Machine-learning estimates, not calculations

bulk hexagonal BN, Sc substituting for B as a nearest neighbour of S occupying one N site; ML-estimated HSE06 (remark: shallow levels aren't counted); 0/-1 transition level relative to the CBM (downward) 0.81 eV
MgO [Fm-3m], interstitial F next to a H_i interstitial; estimated HSE06 (remark: shallow levels aren't counted); depth of the +1/0 level below the CBM 6.07 eV
monoclinic ZrO2, nearest-neighbor pair of titanium on the zirconium site and indium replacing a zirconium atom; ML-predicted HSE06 (remark: shallow levels aren't counted); distance of the +1/0 level below the conduction band 4.72 eV
wurtzite GaN [P63mc], N on Ga's site next to interstitial F; ML-estimated HSE06 (remark: shallow levels aren't counted); 0/-1 level below the conduction band minimum 0.75 eV
monoclinic HfO2, K on Hf's site next to interstitial Cu; surrogate HSE06 (remark: shallow levels aren't counted); transition level below conduction band (-1/-2) 2.57 eV
c-Si, Se_Si substitutional defect next to one Cr atom in an interstitial position; ML-estimated HSE06 (remark: shallow levels aren't counted); +1/0 thermodynamic level below the CBM 0.11 eV
β-Si3N4, Zr substituting for Si as a nearest neighbour of Ga at a site normally held by Si; ML-HSE06 (remark: shallow levels aren't counted); E_C − ε(-2/-3) 0.27 eV
zinc-blende GaAs, As_Ga-Hf_Ga pair; ML-HSE06 (remark: shallow levels aren't counted); distance of the +2/+1 level below the conduction band 0.92 eV
InGaZnO4 [P2/m], Na_Ga-Sb_Zn complex, an ordered alloy; ML-HSE06 (remark: shallow levels aren't counted); transition level below conduction band (+1/0) 0.29 eV
GaSb-I, nearest-neighbour pair of Ga on the Sb sublattice and substitutional Ta on the Ga site; surrogate HSE06 (remark: shallow levels aren't counted); energy of the 0/-1 transition below the conduction band bottom 0.58 eV
alpha-Al2O3 [R-3c], complex of iron substituting for aluminum and selenium at an oxygen site; surrogate HSE06 (remark: shallow levels aren't counted); depth of the +2/+1 level below the CBM 6.86 eV
cuprite Cu2O, nearest-neighbour configuration of the F-on-O substitution and N at a site normally held by O; ML-HSE06 (remark: shallow levels aren't counted); distance of the 0/-2 level below the conduction band 0.61 eV
wurtzite AlN, nearest-neighbour configuration of Be occupying one Al site and interstitial N; ML-estimated HSE06 (remark: shallow levels aren't counted); charge transition level (-1/-2) below the conduction band minimum 1.99 eV